Machine-learning estimates, not calculations

| formula | theory | remark | work of separation [J/m2] |
|---|---|---|---|
| Ir$_{2}$Si (001) on YB$_{2}$ (11$\bar{2}$0) | surrogate r²SCAN+rVV10 | - | 4.1 |
| P-6m2 LiPd(0001) on I41/amd GdVO4(100) | surrogate r²SCAN+rVV10 | this method failed a lab check: work of separation | 1.99 |
| rhombohedral BaSnF6(10-10) covered by L12 VRh3(100) | surrogate r²SCAN+rVV10 | this method failed a lab check: work of separation | 0.63 |
| bcc W (100) on BaAg$_{2}$ (011) | surrogate r²SCAN+rVV10 | - | 2.3 |
| Ni (001) on B-terminated ZrB$_{2}$ (0001) | surrogate r²SCAN+rVV10 | this method has passed no lab check, and failed one on pairs that react | 5.54 |
| Pbam Ru5Si3(100) on I4/mmm TiAl3(001) | surrogate r²SCAN+rVV10 | - | 4.55 |
| R-3m Ti8C5(0001) on 6H SiC(0001)B | surrogate r²SCAN+rVV10 | this method failed a lab check: work of separation | 7.5 |
| Ca (100) on RuGa$_{2}$ (001) | surrogate r²SCAN+rVV10 | this method failed a lab check: work of separation | 2.12 |